{"formula": "rhombohedral ZnCd2Ga6Fe6", "sg": "R-3, rhombohedral", "xc": "ML-DFT-r2SCAN", "interband ε2 (1.5 eV)": 30.4}
{"formula": "AuAgW14", "sg": "Amm2", "xc": "ML-DFT-r2SCAN", "interband ε2 (1.5 eV)": 34.6}
{"formula": "tetragonal La2NiCu3Si4", "sg": "P-4m2, tetragonal", "xc": "ML-DFT-r2SCAN", "interband ε2 (1.5 eV)": 14.6}
{"formula": "tetragonal MnNi2Pt", "sg": "P4/mmm, tetragonal", "xc": "ML-DFT-r2SCAN", "interband ε2 (1.5 eV)": 24.0}
{"formula": "triclinic BaHo2Fe2Ag4Bi4", "sg": "P1, triclinic", "xc": "ML-r2SCAN+rVV10", "interband ε2 (1.5 eV)": 19.3}
{"formula": "tetragonal Hf7ScTa6Ti12Zn6W3", "sg": "P4mm, tetragonal", "xc": "ML-DFT-r2SCAN", "interband ε2 (1.5 eV)": 27.1}
{"formula": "tetragonal Ba2PtAg3Mg4", "sg": "P-4m2, tetragonal", "xc": "ML-DFT-r2SCAN", "interband ε2 (1.5 eV)": 18.6}
{"formula": "tetragonal MnZr3Rh2", "sg": "P4/mbm, tetragonal", "xc": "ML-DFT-r2SCAN", "interband ε2 (1.5 eV)": 25.1}
{"formula": "cubic CdAl", "sg": "Pm-3m, cubic", "xc": "ML-DFT-r2SCAN", "interband ε2 (1.5 eV)": 19.8}
{"formula": "Sr2Au5Al5", "sg": "Amm2", "xc": "ML-DFT-r2SCAN", "interband ε2 (1.5 eV)": 25.2}
{"formula": "monoclinic Y2Mn2Ga2B", "sg": "C2/m, monoclinic", "xc": "ML-DFT-r2SCAN", "interband ε2 (1.5 eV)": 21.5}
{"formula": "monoclinic Zr4Mn3CrAu4", "sg": "Pc, monoclinic", "xc": "ML-DFT-r2SCAN", "interband ε2 (1.5 eV)": 27.0}
{"formula": "orthorhombic Ca4CoSn8", "sg": "Pmm2, orthorhombic", "xc": "ML-DFT-r2SCAN", "interband ε2 (1.5 eV)": 23.7}
{"formula": "orthorhombic Hf3AlC", "sg": "Cmcm, orthorhombic", "xc": "ML-DFT-r2SCAN", "interband ε2 (1.5 eV)": 15.1}
{"formula": "Y4Ni3Ga", "sg": "Pmm2", "xc": "ML-DFT-r2SCAN", "interband ε2 (1.5 eV)": 24.1}
{"formula": "monoclinic Hf7Si", "sg": "C2/m, monoclinic", "xc": "ML-DFT-r2SCAN", "interband ε2 (1.5 eV)": 29.5}